{"compound": "BaZn3O4", "space_group": "Cmmm", "system": "(041) surface", "method": "an ML model of the study of adsorption in HSE06+D4 (starting from r²SCAN's structures)", "ΔE_N* (HSE06+D4) [eV]": 2.5}
{"compound": "LiZr3N4", "space_group": "I4/mmm", "system": "(001) surface plane", "method": "an ML model of the study of adsorption in HSE06 (starting from r²SCAN's structures)", "DFT-HSE06 adsorption energy of atomic hydrogen [eV]": 0.0}
{"compound": "Fe3Pd4", "space_group": "C2/m", "system": "(31-1) surface plane", "method": "ML-RPBE", "DFT-RPBE adsorption energy E_ads of H [eV]": -0.3}
{"compound": "Ti4In2WN6", "space_group": "I4/m", "system": "(101) surface plane", "method": "an ML model of the study of adsorption in HSE06 (starting from r²SCAN's structures)", "HSE06 adsorption energy of CO [eV]": -1.4}